Estimates for ideal, clean interfaces

compound	theory	remark	result
molybdenum disilicide-type MoSi2(001) with a Pt3Sn(111) overlayer	ML-r2SCAN+rVV10	this method has passed no lab check, and failed one on pairs that react	reversible work per unit area to separate the interface into two free surfaces 3.6 J m⁻²
TaN(11-20) (P-6m2)/ScAlN2(100) (Pmc2_1) [wurtzite (11-20)] stack	ML-r2SCAN+rVV10	this method failed a lab check: work of separation	work per unit area to separate the interface into two free surfaces 2.7 J m⁻²
Nb3Al2C(110) (P4_132)/TiS3(001) (P2_1/m) stack	ML-r2SCAN+rVV10	this method failed a lab check: work of separation	work per unit area to separate the interface into two free surfaces 2.5 J m⁻²
NaI(100) (Fm-3m)/Ba2PbO4(001) (I4/mmm) stack	ML-r2SCAN+rVV10	-	work per unit area to separate the interface into two free surfaces 0.6 J m⁻²
LuRh2(110) (Fd-3m)/Bi2Ru2O7(110) (Fd-3m) stack	ML-r2SCAN+rVV10	-	work per unit area to separate the interface into two free surfaces 3.6 J m⁻²
Hf2S(10-12) (P6_3/mmc)/Ta2Ni(110) (I4/mcm) stack	ML-r2SCAN+rVV10	-	work per unit area to separate the interface into two free surfaces 4.2 J m⁻²
tungsten carbide-type MoC(10−10) with a Ga(010) overlayer	ML-r2SCAN+rVV10	this method has passed no lab check, and failed one on pairs that react	reversible work per unit area to separate the interface into two free surfaces 2.7 J m⁻²
P-4m2 InGaP2(100) [zincblende (110)] on F-43m InP(110)	ML-r2SCAN+rVV10	-	work per unit area to separate the interface into two free surfaces 1.8 J m⁻²
Mg2NF(001) (I4_1/amd)/PbZrO3(001) (Pbam) stack	ML-r2SCAN+rVV10	-	work per unit area to separate the interface into two free surfaces 2.6 J m⁻²
TaN(100) (Fm-3m)/BaTe(100) (Fm-3m) stack	ML-r2SCAN+rVV10	this method failed a lab check: work of separation	work per unit area to separate the interface into two free surfaces 0.8 J m⁻²
YZn(100) (Pm-3m)/CaGeN2(100) (I-42d) stack	ML-r2SCAN+rVV10	this method failed a lab check: work of separation	work per unit area to separate the interface into two free surfaces 3.5 J m⁻²
ScS(100) (Fm-3m)/Au(111) (Fm-3m) stack	ML-r2SCAN+rVV10	-	work per unit area to separate the interface into two free surfaces 1.9 J m⁻²